Surrogate-model predictions

At the ML-estimated r²SCAN+rVV10 level, the Nb3Te (100)/NiMnSb (111) interface shows a work per unit area to separate the interface into two free surfaces of 3.37 J/m^2.
At the ML-estimated r²SCAN+rVV10 level, the Er (0001)/Ca2Sn (001) interface (remark: this method failed a lab check: work of separation) shows a work per unit area to separate the interface into two free surfaces of 1.47 J/m^2.
At the ML-estimated r²SCAN+rVV10 level, P-3m1 Ag2F(01-11) on Im-3m Mo(100) shows a work per unit area to separate the interface into two free surfaces of 2.97 J/m^2.
According to ML-estimated r²SCAN+rVV10, the SrMnO3 (110)/CaTiO3 (001) interface has a work per unit area to separate the interface into two free surfaces of 2.66 J/m^2.
According to ML-estimated r²SCAN+rVV10, Pm-3m ScAl3(100) on P212121 BeO2H2(001) (remark: this method failed a lab check: work of separation) has a work per unit area to separate the interface into two free surfaces of 0.58 J/m^2.
According to ML-estimated r²SCAN+rVV10, an Ir (111) coating on Li2SiO3 (100) (remark: this method failed a lab check: a work of adhesion's change between two substrates) has a reversible work per unit area to separate the interface into two free surfaces of 0.62 J/m^2.
At the ML-estimated r²SCAN+rVV10 level, the Ta2C (0001)/Nb6C5 (11-1) interface shows a work per unit area to separate the interface into two free surfaces of 4.3 J/m^2.
At the ML-estimated r²SCAN+rVV10 level, the SrN2O6 (110)/cubic CuI (110) interface shows a work per unit area to separate the interface into two free surfaces of 0.32 J/m^2.
At the ML-estimated r²SCAN+rVV10 level, the Pt2Te3 (0001)/PdGe (011) interface shows a work per unit area to separate the interface into two free surfaces of 0.82 J/m^2.
At the ML-estimated r²SCAN+rVV10 level, the Mg (10-10)/YB2 (10-11) interface shows a work per unit area to separate the interface into two free surfaces of 1.74 J/m^2.
At the ML-estimated r²SCAN+rVV10 level, the Cs (100)/V (100) interface shows a work per unit area to separate the interface into two free surfaces of 0.67 J/m^2.
According to ML-estimated r²SCAN+rVV10, I41/amd ScPO4(110) on P212121 BaSiO3(001) has a work per unit area to separate the interface into two free surfaces of 0.7 J/m^2.
At the ML-estimated r²SCAN+rVV10 level, Cmcm CaTi2O4(021) on Pm-3m FeCo(110) shows a work per unit area to separate the interface into two free surfaces of 3.55 J/m^2.
At the ML-estimated r²SCAN+rVV10 level, the AuSn (0001)/AuZn (111) interface shows a work per unit area to separate the interface into two free surfaces of 2.27 J/m^2.
At the ML-estimated r²SCAN+rVV10 level, the TmTl (111)/NdMg2 (111) interface shows a work per unit area to separate the interface into two free surfaces of 1.92 J/m^2.
At the ML-estimated r²SCAN+rVV10 level, the NbRh3 (100)/ferroelectric orthorhombic ZrO2 (100) interface (remark: this method failed a lab check: work of separation) shows a work per unit area to separate the interface into two free surfaces of 2.27 J/m^2.